Machine-learning estimates, not calculations

{"compound": "cubic BAs", "space_group": "F-43m", "system": "C on B's site next to Cl on As's site", "method": "estimated HSE", "binding energy (positive if they attract) (C_B(+1) + Cl_As(+1) → C_B–Cl_As(+2)) [eV]": 0.08}
{"compound": "monoclinic IGZO", "space_group": "P2/m, #10", "system": "(Sn_In–P_In) defect complex, an ordered alloy", "method": "ML-estimated HSE", "binding energy (positive if they attract) (Fermi level at the valence band's top) [eV]": -0.48}
{"compound": "zinc-blende AlAs", "space_group": "F-43m", "system": "interstitial Cr next to interstitial O", "method": "ML-estimated HSE", "binding energy (positive if they attract) (Fermi level at mid-gap) [eV]": 0.37}
{"compound": "zinc-blende SiGe", "space_group": "F-43m", "system": "O on Ge's site next to Sn on Ge's site, an ordered alloy", "method": "ML-predicted HSE", "binding energy (positive if they attract) (between neutral defects) [eV]": 0.48}
{"compound": "ZrSiO4", "space_group": "I41/amd", "system": "Na on Si's site next to a vacancy of O", "method": "estimated HSE", "binding energy (positive if they attract) (Fermi level at the valence band's top) [eV]": 1.47}
{"compound": "monoclinic hafnium oxide", "space_group": "P2_1/c, #14", "system": "(Cr_i–Mn_Hf) defect complex", "method": "estimated HSE", "binding energy (positive if they attract) (Mn_Hf(-1) + Cr_i(+2) → Mn_Hf–Cr_i(+1)) [eV]": 2.07}
{"compound": "corundum (alumina)", "system": "(K_i–La_Al) defect complex", "method": "ML-estimated HSE", "binding energy (positive if they attract) (between neutral defects) [eV]": 0.44}
{"compound": "beta-gallium oxide", "space_group": "C2/m, #12", "system": "(O_i–Li_i) defect complex", "method": "surrogate HSE", "binding energy (positive if they attract) (Li_i(+1) + O_i(+1) → Li_i–O_i(+2)) [eV]": -0.18}